Surrogate-model predictions

| Formula | Functional | Remark | Result |
|---|---|---|---|
| Cmcm CaTi2O4(010) on F-43m GaN(100) | surrogate r²SCAN+rVV10 | this method failed a lab check: work of separation | work per unit area to separate the interface into two free surfaces 3.61 J m-2 |
| P63/m silicon nitride (0001) covered by R-3m bismuth(0001) | surrogate r²SCAN+rVV10 | this method failed a lab check: work of separation | work per unit area to separate the interface into two free surfaces 1.02 J m-2 |
| P63/mcm pentatitanium trisilicide (10-11) covered by Pnma Pd3B(001) | surrogate r²SCAN+rVV10 | - | work per unit area to separate the interface into two free surfaces 3.67 J m-2 |
| R3m Ga3PO7(11-20) covered by Pm-3n niobium-germanium(100) | surrogate r²SCAN+rVV10 | this method failed a lab check: work of separation | work per unit area to separate the interface into two free surfaces 3.11 J m-2 |
| P42/mnm magnesium hydride (110) covered by F-43m HfPdSn(110) | surrogate r²SCAN+rVV10 | - | work per unit area to separate the interface into two free surfaces 1.63 J m-2 |
| R-3 MgPSe3(0001) covered by F-43m boron phosphide (111)B | surrogate r²SCAN+rVV10 | - | work per unit area to separate the interface into two free surfaces 0.72 J m-2 |
| I4/mmm Y2BiO2(101) on Im-3m Nb(110) | surrogate r²SCAN+rVV10 | - | work per unit area to separate the interface into two free surfaces 2.08 J m-2 |
| Ibam Ba2ZnAs2(010) covered by P21/m titanium trisulfide (10-1) | surrogate r²SCAN+rVV10 | - | work per unit area to separate the interface into two free surfaces 0.7 J m-2 |
| Fddd scandium(III) telluride (001) covered by I4/mmm molybdenum disilicide (101) | surrogate r²SCAN+rVV10 | this method failed a lab check: work of separation | work per unit area to separate the interface into two free surfaces 1.04 J m-2 |
| Fm-3m Rb2Se(110) on Pna21 BiInO3(100) | surrogate r²SCAN+rVV10 | - | work per unit area to separate the interface into two free surfaces 0.86 J m-2 |
| I4mm BST50(100) [perovskite (110)] covered by Fm-3m rubidium chloride (110) | surrogate r²SCAN+rVV10 | - | work per unit area to separate the interface into two free surfaces 0.48 J m-2 |
| I41/amd Zr9S2(001) covered by Fm-3m yttrium antimonide (100) | surrogate r²SCAN+rVV10 | - | work per unit area to separate the interface into two free surfaces 1.88 J m-2 |
| Cmc21 strontium bismuth tantalate (100) covered by Pm-3m potassium nickel trifluoride (100) | surrogate r²SCAN+rVV10 | - | work per unit area to separate the interface into two free surfaces 1.15 J m-2 |
| I-42d CaGeN2(110) covered by P63/mcm Nb5N6(10-10) | surrogate r²SCAN+rVV10 | this method failed a lab check: work of separation | work per unit area to separate the interface into two free surfaces 2.97 J m-2 |
| Fm-3m Al(110) on P63mc InN(11-20) | surrogate r²SCAN+rVV10 | this method failed a lab check: work of separation | work per unit area to separate the interface into two free surfaces 2.31 J m-2 |
| Ce(111) on SrO(001) (rock salt structure) | surrogate r²SCAN+rVV10 | this method failed a lab check: a work of adhesion's change between two substrates | reversible work per unit area to separate the interface into two free surfaces 1.11 J m-2 |
| Pm-3m Na3OCl(100) covered by Fm-3m zirconia(111) | surrogate r²SCAN+rVV10 | - | work per unit area to separate the interface into two free surfaces 1.55 J m-2 |
| lanthanum(111)–silica(111) (α-cristobalite structure) interface | surrogate r²SCAN+rVV10 | this method failed a lab check: a work of adhesion's change between two substrates | reversible work per unit area to separate the interface into two free surfaces 1.76 J m-2 |
| P4/mmm FePt(101) on Pm-3m Ba3SnO(110) | surrogate r²SCAN+rVV10 | - | work per unit area to separate the interface into two free surfaces 1.13 J m-2 |
| rhodium(111)–dinickel boride (112) (CuAl2 type) interface | surrogate r²SCAN+rVV10 | this method has passed no lab check, and failed one on pairs that react | reversible work per unit area to separate the interface into two free surfaces 4.57 J m-2 |
| P21/c arsenic trisulfide (010) covered by P-4m2 Si3Ge(210) [diamond structure (310)] | surrogate r²SCAN+rVV10 | - | work per unit area to separate the interface into two free surfaces 0.98 J m-2 |
| Pm-3m FeNi3(111) covered by Fddd titanium disilicide (001) | surrogate r²SCAN+rVV10 | - | work per unit area to separate the interface into two free surfaces 4.47 J m-2 |
| P63/mmc Nb2AlC(0001) covered by Fm-3m yttrium dodecaboride (100) | surrogate r²SCAN+rVV10 | - | work per unit area to separate the interface into two free surfaces 4.97 J m-2 |
| P-31m strontium metaantimonate (10-11) covered by Pm-3m LuPd(110) | surrogate r²SCAN+rVV10 | this method failed a lab check: work of separation | work per unit area to separate the interface into two free surfaces 3.29 J m-2 |